Within ML-DFT (r2SCAN), the Cr₂HgNp₂S₈(110) surface (Imm2) is found to have an ionization energy of 5.70 eV. The (001) surface of SmTiO3F (C2/m) was studied in ML-DFT (r2SCAN) (remark: 4f levels left out), where its ionization energy equals 6.91 eV. the Ag₂Se₃Ti(001) surface (C2/m) was studied in ML-r2SCAN+rVV10, where its ionization energy equals 5.31 eV. the manganese chromate(010) surface (P2/c) was studied in ML-r2SCAN+U, where its ionization energy equals 6.86 eV.